Provenance: each value below was estimated by a machine-learned model emulating the named method, and none was calculated or measured. Some random noise has been added.

Density functional theory with ML-estimated r2SCAN puts the segregation energy (minimum dopant energy over interface sites minus its energy within the semiconductor) for the TiPt3 (relaxed from COD 1539263)/Si(111) interface with the Ti interstitial (remark: an idealized interface) at -2.2 eV.
The work of separation that ML-estimated r2SCAN assigns to Pd(001)/BaO-ended cubic perovskite-type BaTiO3(001) with an amount of S equivalent to 1 ML between film and substrate (remark: not checked against measurements) is about 0.5 J/m².
Modelling an interface holding F at 8.3 atoms per nm² between Pt(111) and Pt-ended delafossite-type PtCoO2(0001) (remark: this method has passed no lab check, and failed one on pairs that react) with ML-estimated r2SCAN+rVV10, one finds that the impurity-modified work of separation is 1.82 J/m².
The binding energy (separated minus paired, all defects neutral) that ML-estimated HSE06 assigns to the nearest-neighbour pair of one Ru atom in an interstitial position and Cl on a host lattice site in Ge (Fd-3m) is 2.1 eV.
The entry for one Ru atom in an interstitial position bound to the dopant-decorated vacancy N2V in silicon records the ML-estimated HSE06 interstitial trapping energy (energy before capture minus energy after, neutral charge states throughout) as 2.41 eV.
In this work, the pairwise binding energy for one Sc atom in place of a host Ge atom in the first coordination shell of the Re-on-Ge substitution in SiGe (F-43m) (remark: all defects neutral) at the ML-estimated HSE06 level is about 0.8 eV.
For In(101) deposited over 6.0e14 atoms/cm² of P on Al-ended LiAlO2(101) (γ-LiAlO2 structure) (remark: this method failed a lab check: a work of adhesion's change between two substrates), the ML-estimated r2SCAN+rVV10 work of separation is about 1.3 J/m2.
The predicted best-site segregation energy for Zn on the Si sublattice located at the Si(001)/Pd3B boundary (remark: an idealized interface), using ML-estimated r2SCAN, is about -2.4 eV.
Note on interstitial Zn located at the SiGe(001)/HfMo2 (relaxed from COD 1522747) boundary (remark: an idealized interface): interfacial segregation energy with ML-estimated r2SCAN is -2.1 eV.
At the ML-estimated HSE06 level, the binding energy (neutral pair relative to its separate neutral parts, positive if bound) for GaSb (F-43m) with Se on the Sb sublattice sitting right next to a single Bi atom replacing Sb is 0.4 eV.
What does ML-estimated HSE06 give for the pair binding energy of the 1NN complex of the F_Se substitutional defect with an adsorbed Li atom in monolayer MoSe2 (remark: all defects neutral)? about 1.3 eV.
